Output of a DFT surrogate for known or invented materials (not first-principles results)

formula & space group & system & functional & remark & result \\
\hline
AgGa$_2$ & P6$_3$/mmc, no. 194 & - & ML-r²SCAN+rVV10 & - & formation enthalpy 0.1 eV per atom \\
(11$\bar{2}$1)-oriented SrZrZn$_{12}$NiRu surface & P$\bar{6}$2m, no. 189 & - & ML-r2SCAN & - & r²SCAN adsorption energy of Cl -2.2 eV \\
a-Si$_{34.9}$Sc$_{1.1}$O$_{49.3}$N$_{14.7}$ & - & - & ML-HSE06 & a learned potential made the glass & estimated gap with tail states 4.6 eV \\
Pnma CaTiO$_3$(100)/Pm$\bar{3}$m BaSnO$_3$(110) junction, fit 2 & - & - & ML-r²SCAN+rVV10 with HSE06 band edges & - & valence band offset (film relative to the substrate) 0.0 eV \\
Al$_x$Ga$_{1-x}$As (x = 0.5625)/In$_{0.1875}$Al$_{0.75}$Ga$_{0.0625}$As heterojunction, pseudomorphic on In$_{0.25}$Ga$_{0.75}$As(001) & - & - & ML-HSE06 + SOC & this method failed a lab check & conduction band offset (second layer relative to the first layer) 0.0 eV \\
TiAs$_{12}$O$_{20}$ & I23, no. 197 & - & ML-r2SCAN & - & isotopically pure average lattice thermal conductivity at 300 K (r2SCAN, BTE) 0.9 W/m-K \\
Zn$_2$MnWS$_6$ & Pc, no. 7 & - & ML-r²SCAN+rVV10 & - & electron effective mass m* 1.8 m₀ \\
Fr$_2$AgAs & Cmcm, no. 63 & radium substituting for silver, in the growth that favours it most & ML-r²SCAN with HSE06 band edges & further charges may be stable & E$_{form}$ (E$_F$ at midgap) 1.5 eV \\
SrNi$_4$B & P6/mmm, no. 191 & - & ML-r²SCAN, from the Fermi surface & - & average plasma frequency 3.1 eV \\
strontium hydroxychloride & Imm2, no. 44 & - & ML-r2SCAN & - & static ε$_r$ 7 \\
LiZrCoSn & F-43m & - & ML-G0W0 with spin-orbit coupling & - & estimated band gap E$_g$ 1.2 eV \\
P$\bar{6}$m2 MoP(10$\bar{1}$0)/Fm$\bar{3}$m MgO(100) stack & - & - & ML-r²SCAN+rVV10 with HSE06 band edges & this method failed a lab check & n-SBH 4.8 eV \\
Cr$_8$Hf$_7$ZrF$_{48}$ & I4/mmm, no. 139 & - & ML-r²SCAN+U & without LO-TO splitting & highest Γ-point phonon frequency 692 cm^-1 \\
Al$_4$Zn & Fdd2, no. 43 & - & ML-r2SCAN & - & plasma frequency ω$_p$ 9.6 eV \\
V3MnN2 & Pc & (101) surface & ML-r2SCAN & - & surface energy γ 2.3 J/m^2 \\
Ga$_4$Sb$_9$C$_5$ & Fmmm, no. 69 & - & ML-r2SCAN & without LO-TO splitting & highest Γ-point phonon frequency 1161 cm^-1 \\